This document contains no calculations or measurements, only machine-learned estimates of what each named method would give. Some random noise has been added.

When the first-neighbour pair formed by an added oxygen atom on top of the layer and substitutional boron on the Mo site in single-layer MoS₂ is treated with ML-HSE06, the binding energy (energy released when two neutral defects form a neutral pair) is 1.4 eV.
Checked the ML-HSE06 E_bind (positive means attraction) for neutral pair from neutral constituents for the Ga-S pair (Ga_Ge–S_i) in zincblende Si0.5Ge0.5 (ordered alloy) and got about 0.66 eV.
The ML-r2SCAN result for the interfacial segregation energy of one nickel atom in an interstitial position located at the SiGe(100)/Rh₂Ge boundary (remark: an idealized interface) is about -1.52 eV.
For the separation energy per unit area (after relaxation, impurity kept on the side that minimizes the energy) of a film of Au(111) on MoN-terminated MoN(112̄0) (δ-MoN type) with 11.6 chlorine atoms per square nanometre at the interface (remark: this method has passed no lab check, and failed one on pairs that react), ML-r2SCAN+rVV10 yields about 1.2 J/m².
ML-HSE06 puts the full dissociation energy (cost of separating the cluster into a vacancy and individual dopants, all neutral) for the vacancy-dopant cluster S2Te2V in silicon-I at about 10.7 eV.
For a layer of Sc(0001) on a substrate of MgAl₂O₄(001) (spinel type) with 0.80 ML of hydrogen sandwiched between them (remark: this method failed a lab check: a work of adhesion's change between two substrates), the ML-r2SCAN+rVV10 relaxed separation work is about 1.1 J/m².
For the Na–Sb complex (Na_Si–Sb_Si) in zinc-blende SiGe (alloy in an ordered configuration), we find the ML-HSE06 pair binding energy (> 0 is attractive) for neutral pair from neutral constituents to be about 1.3 eV.
